Estimated by a model fitted to DFT

According to ML-HSE, a vacancy of Si next to interstitial Na in diamond cubic Si (Fd-3m) has a binding energy E_b (V_{Si}²⁻ + Na_{i}⁺ -> (V_{Si}-Na_{i})⁻, positive means attraction) of 1.32 eV.